ML MoSSe (S side down) in contact with Pb(100) was studied in ML-r2SCAN+rVV10 with HSE06 band edges (remark: this method failed a lab check), where its electron barrier equals 0.3 eV.
Within ML-r²SCAN, Ru in Ni at 700 K is found to have a free energy of segregation to grain boundaries of -0.2 eV.
Within ML-r²SCAN, amorphous B56Mg37Si7 oxide (remark: a learned potential made the glass) is found to have a static dielectric constant of 6.0.
Within ML-r²SCAN, the (001) surface of AgP2 (space group P21/c) (from the bulk band edges) is found to have an ionization potential of 4.8 eV.
Within ML-r²SCAN, RaZrO3 (space group Imma, orthorhombic) is found to have a static dielectric constant of 55.
Within ML-r²SCAN, Rb4CdV5O15Cl (space group P4, tetragonal) is found to have a predicted band gap of 2.6 eV.
amorphous As17Te29S54 was studied in an ML model of a learned potential, where its density equals 3.8 g/cm³.
Within ML-r²SCAN, Li4BeCuH7 (space group P-1, triclinic) (remark: without LO-TO splitting) is found to have a highest zone-center phonon frequency of 1899 cm⁻¹.